Co₁₂Mn₅As₂P₇ (space group I222) was studied in ML-DFT-r2SCAN, where its predicted energy band gap equals 0.00 eV.

Within ML-DFT-r2SCAN, CaSbO₅As (space group P1) is found to have an effective hole mass of 1.60 m_e.